Estimates, from a fitted model

# ML-estimated volume per atom [Å³]; ML-estimated thermal conductivity [W m⁻¹ K⁻¹]; ML-estimated shear modulus [GPa]
Y2O2CN2 (#164) is 14.00, 6.6, 31.4
Ag3Sc(VO4)2 is 13.01, 1.1, 28.4
InHgAuS2 is 23.5, 1.0, 14.8
Na2HS2NO7 is 12.24, 1.2, 15.3
H10SnC4N4Cl4 is 13.32, 1.3, 6.4
Sr3Lu2Zn5O11 is 13.42, 2.6, 55
Na2AsHO4 is 12.73, 2.1, 19.1
K3TbAs2S8 is 27.5, 1.0, 9.8
Cs2TiCu2O4 is 19.45, 1.2, 18.2
Li3InAs2O8 is 11.46, 3.2, 39.1
InAg1.75Sb5.75Se10.12Bi0.88 is 26.4, 0.54, 15.6
SrSiCd is 25.7, 2.1, 34.1
Ni3BO3F3 (#176) is 10.07, 4.5, 54
BiP2S8 is 24.6, 1.2, 12.5
Gd3Se3Sb is 27.8, 1.4, 30.6
NaMgH4SeO6F is 10.43, 1.3, 22.6
Na3PS3Se0.06O0.94 is 20.8, 0.9, 12.6
Ag2In2S3Br2 (#2) is 24.7, 0.61, 12.2
Sr0.9Eu0.1SnS3 is 23.9, 0.9, 26.3
Ba4Cu3H12 (#229) is 13.42, 12, 27.8
CsHC4Cl2O4 (#57) is 16.97, 1.6, 5.4
Na3Sb2Cl2O6F7 is 15.50, 1.0, 10.7
K2Er3Se4 is 27.1, 11, 24.2
Ge0.1B0.9 is 8.65, 24, 144
PrRhGa5 is 18.51, 33, 55
K2LiBiF6 is 15.49, 1.0, 20.1
Ba3EuFeO6 is 16.66, 2.1, 46.8
K2RbTaSe4 is 34.0, 0.74, 6.6
DyNi2H2 is 10.44, 39, 51
Y2Mn5Br21 (P2/c) is 30.4, 0.76, 7.5
K2NaMg2H5C4O14 is 10.66, 1.4, 24.3
Ba2LuAsO6 is 13.94, 3.9, 88